A fitted model's guesses.

P20H14CuO10 (P-1) was studied in ML-r2SCAN+rVV10 shifted to the HSE06 gap, where its direct absorption at 589 nm equals 0 per μm.

Within ML-r2SCAN+rVV10 shifted to the HSE06 gap, Cs<sub>3</sub>KAg<sub>2</sub>As<sub>2</sub> (R-3c) is found to have a direct absorption at 589 nm of 2 per μm.

Within ML-r2SCAN shifted to the HSE06 gap, Ag<sub>3</sub>AsS<sub>3</sub> (silver thioarsenite) (P2<sub>1</sub>3) is found to have a direct absorption at 589 nm of 0 per μm.

orthorhombic C₅H₉DyN₂O₈ (C222₁) was studied in ML-r2SCAN+rVV10 shifted to the HSE06 gap, where its direct absorption at 589 nm equals 0 per μm.

cryolite-type sodium hexafluorochromate(III) was studied in ML-r2SCAN+U shifted to the HSE06 gap, where its direct absorption at 589 nm equals 0 per μm.

Ba<sub>3</sub>Sr<sub>8</sub>MgF<sub>24</sub> (P-1) was studied in ML-r2SCAN shifted to the HSE06 gap, where its direct absorption at 589 nm equals 0 per μm.

Within ML-r2SCAN shifted to the HSE06 gap, RbCdGaF<sub>6</sub> (Imma) is found to have a direct absorption at 589 nm of 0 per μm.

Li<sub>6</sub>CoOF<sub>6</sub> (C2/m) was studied in ML-r2SCAN+U shifted to the HSE06 gap, where its direct absorption at 589 nm equals 0 per μm.

Na<sub>3</sub>ScCr<sub>2</sub>O<sub>6</sub> (C2/m) was studied in ML-r2SCAN+U shifted to the HSE06 gap, where its direct absorption at 589 nm equals 0 per μm.

Within ML-r2SCAN+rVV10 shifted to the HSE06 gap, K<sub>2</sub>BaI<sub>4</sub> (Pbca) is found to have a direct absorption at 589 nm of 0 per μm.

Mg<sub>2</sub>InSiTe<sub>2</sub>S<sub>2</sub> (C2) was studied in ML-r2SCAN shifted to the HSE06 gap, where its direct absorption at 589 nm equals 1 per μm.

BaSr<sub>2</sub>GaO<sub>6</sub> (P2<sub>1</sub>/c) was studied in ML-r2SCAN shifted to the HSE06 gap, where its direct absorption at 589 nm equals 0 per μm.

Within ML-r2SCAN+rVV10 shifted to the HSE06 gap, La<sub>6</sub>H<sub>10</sub>As<sub>2</sub>O<sub>4</sub> (Ibam) is found to have a direct absorption at 589 nm of 1 per μm.

Within ML-r2SCAN shifted to the HSE06 gap + SOC, Sr<sub>2</sub>LiUCdBO<sub>8</sub> (P-1) is found to have a direct absorption at 589 nm of 0 per μm.

B<sub>7</sub>AsP<sub>6</sub> (R3m) was studied in ML-r2SCAN shifted to the HSE06 gap, where its direct absorption at 589 nm equals 0 per μm.

KSc(TiO3)2 (C2/c) was studied in ML-r2SCAN shifted to the HSE06 gap, where its direct absorption at 589 nm equals 0 per μm.